Task: estimate the ML-r2SCAN result for ScZrNiRh (#216).
Answer: theoretical density 7.47 g cm⁻³